Machine-learning estimates for real and hypothetical materials.

ML-HSE06 on a learned potential's paths predicts that O vacancy migration in MnO(OH)·H₂O [P1] (ion charge: -2, path: the easiest) has a migration barrier of 0.91 eV.

ML-r²SCAN on a learned potential's paths gives Pt migration by the vacancy mechanism in Li3YPt2 [C2/m] (path: the easiest) a migration barrier of 1.47 eV.

ML-HSE06 on a learned potential's paths gives diffusion of interstitial Se in Ca₃InSe [Pm3̄m] (path: the easiest) a migration barrier of 0.69 eV.

ML-r²SCAN on a learned potential's paths gives Nb migration by the vacancy mechanism in Ti2NbB4 [Imm2] (path: the easiest) a migration barrier of 4.28 eV.

ML-r²SCAN on a learned potential's paths gives diffusion of interstitial K in K₂NiPdSe₂ [P2₁] (ion charge: 1, path: the easiest) a migration barrier of 0.22 eV.

ML-HSE06 on a learned potential's paths predicts that Ba vacancy migration in BZO (BaZrO₃) [P2₁2₁2₁] (ion charge: 2, path: the easiest) has a migration barrier of 1.79 eV.

ML-r²SCAN+rVV10 on a learned potential's paths gives diffusion of interstitial Te in NaGaTe₂ [I4/mcm] (path: the easiest) a migration barrier of 0.29 eV.

ML-r²SCAN on a learned potential's paths gives O vacancy migration in stannic oxide (SnO₂) [Pca2₁] (ion charge: -2, path: the easiest) a migration barrier of 1.04 eV.

ML-r²SCAN on a learned potential's paths gives diffusion of interstitial Ba in Ba₆O₅Se [C2/m] (ion charge: 2, path: the easiest) a migration barrier of 0.47 eV.

ML-HSE06 on a learned potential's paths predicts that H migration by the vacancy mechanism in CaRhAgH6 [F-43m] (path: the easiest) has a migration barrier of 0.45 eV.

ML-r²SCAN on a learned potential's paths predicts that O migration by the vacancy mechanism in K2Am3O6 [C2/m] (path: the easiest) has a migration barrier of 0.97 eV.

ML-HSE06 on a learned potential's paths predicts that diffusion of interstitial Sr in KSrSb [P4/nmm] (path: the easiest) has a migration barrier of 0.55 eV.